# Estimates from a network trained on simulations for known or invented materials

1. gold indium tin selenide AuInSnSe₃ [C2/m]: ML-r²SCAN+rVV10 bulk modulus B 37 GPa
2. Ta-Co-Ir-Zn compound TaCoIrZn [F-43m]: ML-r²SCAN bulk modulus B 229 GPa